Compound; Theory; Remark; φBn [eV]
film of orthorhombic Ir3Si4(100) on cubic AlSb(110); ML-r2SCAN+rVV10 with HSE06 band edges; this method failed a lab check; 1.02
film of cubic Al(111) on hexagonal BaAl2O4(10-10), lattice match 2; ML-r2SCAN+rVV10 with HSE06 band edges; this method failed a lab check; 1.44
film of orthorhombic Hf3AlN(001) on cubic Co3O4(100); ML-r2SCAN+rVV10 with HSE06 band edges; this method failed a lab check; 1.21
Fm-3m Pt(111) on C2/c PrNbO4(010); ML-r2SCAN+rVV10 with HSE06 band edges; "this method failed a lab check; 4f levels left out"; 1.70